formula, symmetry, method, modulus of rigidity [GPa]
Ti₂Mo₂Pd₂PtC₄, P3̄m1, ML-r2SCAN, 104
ZrNbBi, I4/mmm, ML-r2SCAN, 28.8